Machine-learning estimates, not calculations

Crystal  Space group  Case  Method  Remark  Result
diamond-cubic Ge  -  indium–aluminum defect pair (In_{Ge}–Al_{Ge})  ML-estimated HSE06  shallow levels aren't counted  E(−/2−) - E_VBM 0.37 eV
CaF2  Fm-3m  Se on F's site next to Ta on Ca's site  estimated HSE06  shallow levels aren't counted  E(2−/3−) - E_VBM 9.45 eV
bixbyite In₂O₃  -  fluorine–carbon defect pair (Fᵢ–Cᵢ)  ML-estimated HSE06  shallow levels aren't counted  E(2+/+) - E_VBM 1.65 eV
sinoite (Si₂N₂O)  -  zinc–nitrogen defect pair (Zn_{Si}–N_{O})  ML-estimated HSE06  shallow levels aren't counted  E(0/−) - E_VBM 1.61 eV
ZB GaAs  -  fluorine–phosphorus defect pair (Fᵢ–P_{As})  ML-HSE06  shallow levels aren't counted  E(+/−) - E_VBM 0.34 eV
rutile SnO2  P42/mnm  Mg on Sn's site next to N on O's site  ML-estimated HSE06  shallow levels aren't counted  E(3+/2+) - E_VBM 1.23 eV
rutile GeO₂  P4₂/mnm  vacancy–beryllium defect pair (V_{Ge}–Be_{Ge})  ML-predicted HSE06  shallow levels aren't counted  E(−/2−) - E_VBM 1.73 eV
zinc-blende AlAs  F-43m  vacancy of As next to interstitial N  ML-predicted HSE06  shallow levels aren't counted  E(+/0) - E_VBM 0.6 eV
β-Ga2O3  C2/m  Cd on Ga's site next to Si on Ga's site  ML-estimated HSE06  shallow levels aren't counted  E(+/0) - E_VBM 0.64 eV
diamond cubic Si  -  chlorine–germanium defect pair (Clᵢ–Ge_{Si})  ML-estimated HSE06  shallow levels aren't counted  E(+/0) - E_VBM 1.07 eV
HfZrO₄  Pc  silicon–carbon defect pair (Si_{Zr}–C_{Hf}), ordered alloy phase  surrogate HSE06  shallow levels aren't counted  E(3+/2+) - E_VBM 0.73 eV
zinc blende SiC  -  nitrogen–beryllium defect pair (N_{C}–Be_{Si})  ML-predicted HSE06  shallow levels aren't counted  E(0/−) - E_VBM 0.6 eV
h-BN  P63/mmc  Mg on B's site next to Y on B's site  surrogate HSE06  shallow levels aren't counted  E(+/0) - E_VBM 1.49 eV
alpha-Al₂O₃  R3̄c  rhenium–iodine defect pair (Re_{Al}–I_{O})  ML-predicted HSE06  shallow levels aren't counted  E(0/−) - E_VBM 6.67 eV
low quartz (SiO₂)  -  nitrogen–magnesium defect pair (Nᵢ–Mg_{Si})  ML-estimated HSE06  shallow levels aren't counted  E(2+/+) - E_VBM 0.56 eV
2H-MoS₂  -  silicon–carbon defect pair (Si_{Mo}–C_{S})  ML-estimated HSE06  shallow levels aren't counted  E(−/2−) - E_VBM 0.95 eV
diamond (C)  -  fluorine–aluminum defect pair (Fᵢ–Al_{C})  ML-predicted HSE06  shallow levels aren't counted  E(−/2−) - E_VBM 3.2 eV
monoclinic HfO2  P21/c  Fe on Hf's site next to Mg on Hf's site  ML-HSE06  shallow levels aren't counted  E(0/−) - E_VBM 1.13 eV
zinc blende ZnTe  -  cobalt–zirconium defect pair (Coᵢ–Zr_{Zn})  estimated HSE06  shallow levels aren't counted  E(3+/+) - E_VBM 0.83 eV
ceria (CeO₂)  -  fluorine–carbon defect pair (F_{O}–C_{O})  ML-HSE06  shallow levels aren't counted  E(7+/5+) - E_VBM 1.74 eV
m-ZrO₂  -  tungsten–iodine defect pair (W_{Zr}–I_{O})  surrogate HSE06  shallow levels aren't counted  E(3+/2+) - E_VBM 2.69 eV
wurtzite GaN  P63mc  La on Ga's site next to interstitial Cl  ML-predicted HSE06  shallow levels aren't counted  E(0/−) - E_VBM 2.5 eV
zinc blende SiGe  F4̄3m  tantalum–nitrogen defect pair (Ta_{Si}–N_{Si}), ordered alloy phase  ML-estimated HSE06  shallow levels aren't counted  E(0/−) - E_VBM 0.91 eV
B4 ZnO  -  nickel–copper defect pair (Niᵢ–Cu_{Zn})  estimated HSE06  shallow levels aren't counted  E(+/0) - E_VBM 1.82 eV
cubic ZnSe  -  manganese–hafnium defect pair (Mnᵢ–Hf_{Zn})  estimated HSE06  shallow levels aren't counted  E(3+/2+) - E_VBM 1.07 eV
cubic InP  F4̄3m  phosphorus–hafnium defect pair (P_{In}–Hf_{In})  ML-HSE06  shallow levels aren't counted  E(2+/+) - E_VBM 0.64 eV
2H-WSe2  P63/mmc  Cu on W's site next to interstitial O  ML-estimated HSE06  shallow levels aren't counted  E(0/−) - E_VBM 0.37 eV
zinc blende ZnS  F4̄3m  iron–aluminum defect pair (Feᵢ–Al_{Zn})  surrogate HSE06  shallow levels aren't counted  E(3+/2+) - E_VBM 0.34 eV
β-Si₃N₄  -  magnesium–lutetium defect pair (Mg_{Si}–Lu_{Si})  surrogate HSE06  shallow levels aren't counted  E(2−/3−) - E_VBM 2.55 eV
InGaZnO4  P2/m  B on Zn's site next to Li on Ga's site, an ordered alloy  estimated HSE06  shallow levels aren't counted  E(2+/+) - E_VBM 0.1 eV
wurtzite AlN  P63mc  Mn on Al's site next to Se on N's site  ML-estimated HSE06  shallow levels aren't counted  E(+/0) - E_VBM 1.87 eV
A-La₂O₃  -  fluorine–nitrogen defect pair (Fᵢ–N_{O})  ML-HSE06  shallow levels aren't counted  E(−/2−) - E_VBM 2.52 eV